Surrogate-model predictions

c-In2O3, first-neighbour pair formed by Be substituting for In and a single C atom replacing In | surrogate HSE06 | binding energy (positive if they attract) (Be_In(+1) + C_In(+1) → Be_In–C_In(+2)): 1.02 eV
bulk hexagonal BN, Hf_B-Na_B pair | ML-predicted HSE06 | binding energy (positive if they attract) (Hf_B(+1) + Na_B(0) → Hf_B–Na_B(+1)): 1.7 eV